formula, method, remark, electron barrier from the first layer into the second [eV]
InAs/Hg0.3125Zn0.6875Se0.125Te0.875 on InAs(001), ML-HSE06+SOC, this method failed a lab check, 0.83
InxAl1−xSb (x = 0.1875)/InSb heterojunction on a (110) InSb substrate, ML-HSE06+SOC, this method failed a lab check, -0.59
InxGa1−xAs (x = 0.4375)/GaAs1−xSbx (x = 0.5625) heterojunction on a (001) Hg0.3125Mg0.6875S substrate, ML-HSE06+SOC, this method failed a lab check, 0.55
In0.625Ga0.375P/In0.625Al0.3125Ga0.0625Sb0.6875P0.3125 on Hg0.3125Mg0.6875S(001), ML-HSE06+SOC, this method failed a lab check, 0.10
InxGa1−xAs (x = 0.5625)/Zn0.6875Cd0.3125Se0.8125Te0.1875 heterojunction on a (001) GaAs substrate, ML-HSE06+SOC, this method failed a lab check, 0.35
Hg0.5Zn0.5S0.625Te0.375/In0.375Al0.125Ga0.5As heterojunction on a (001) In0.5Ga0.5As substrate, ML-HSE06+SOC, this method failed a lab check, 0.26
Ge/In0.125Al0.875P0.875Sb0.125 heterojunction on a (001) Ge substrate, ML-HSE06+SOC, this method failed a lab check, -0.23
InAs1−xPx (x = 0.9375)/ZnSe1−xTex (x = 0.1875) heterojunction on a (001) In0.3125Ga0.6875As substrate, ML-HSE06+SOC, this method failed a lab check, 0.40
InxAl1−xP (x = 0.125)/Ge heterojunction on a (001) GaAs substrate, ML-HSE06+SOC, this method failed a lab check, 0.27
AlP1−xSbx (x = 0.125)/Si1−xGex (x = 0.28125) heterojunction on a (001) In0.125Al0.875As substrate, ML-HSE06+SOC, this method failed a lab check, -0.14
In0.3125Ga0.6875As0.5Sb0.5/In0.0625Al0.0625Ga0.875As heterojunction on a (001) InAs substrate, ML-HSE06+SOC, this method failed a lab check, -0.15
Al0.625Ga0.375N/ZnO on AlN(0001), ML-HSE06+SOC, this method failed a lab check, -1.23
InxGa1−xN (x = 0.125)/AlxGa1−xN (x = 0.5625) heterojunction on a (0001) ZnO substrate, ML-HSE06+SOC, this method failed a lab check, 0.95
In0.75Al0.1875Ga0.0625As0.75Sb0.25/In0.4375Al0.5625As on AlAs(001), ML-HSE06+SOC, this method failed a lab check, 0.48
InxGa1−xP (x = 0.125)/InxGa1−xP (x = 0.0625) heterojunction on a (001) AlP0.8125Sb0.1875 substrate, ML-HSE06+SOC, this method failed a lab check, -0.06
In0.25Ga0.75As0.125Sb0.875/GaSb heterojunction on a (001) InAs substrate, ML-HSE06+SOC, this method failed a lab check, 0.25